{"compound": "Pm₃Sn₅", "space_group": "#63", "method": "ML-r²SCAN", "volume-normalised absorption cross-section of a small spherical particle in water over 400–700 nm [μm²/μm³]": 13}